ML estimates for real and hypothetical materials:

formula & symmetry & system & theory & remark & result \\
\hline
Sr6TiO8 & Fm-3m, cubic & Co substitutional on Ti & ML-r²SCAN with HSE06 band edges & further charges may be stable & (0/+) defect level above the top of the valence band 1.3 eV \\
AcCo4O8(2 0 -1) surface & C2/m, monoclinic & - & ML-r²SCAN+U & - & γ_surf 1.2 J/m2 \\
a-Fe74Pb9Zr5B12 (at.%) & - & - & ML-r²SCAN & a learned potential made the glass & ΔE_form 0.1 eV per atom \\
Nd3YV4O16(0001) surface & P-6c2, hexagonal & - & ML-r²SCAN+U & 4f levels left out & ionization potential 6.7 eV \\
Mg3In2Se6 & P4/ncc, tetragonal & neutral Se vacancy defect, Se-rich limit & ML-r²SCAN+rVV10 & - & formation energy E_f 2.1 eV \\
HfGeO4 & I41/a & - & ML-r²SCAN & - & electronic part of the relative permittivity at the r²SCAN level 4.3 \\
melt-quenched amorphous (Ta2O5)0.243(Bi2O3)0.228(HfO2)0.338(TiO2)0.191 & - & - & ML-r²SCAN+rVV10 & a learned potential made the glass & Young's modulus 87 GPa \\
NbOs3 & Fm-3m, cubic & - & ML-r²SCAN & - & unscreened plasma frequency ωp from the r²SCAN functional 8.3 eV \\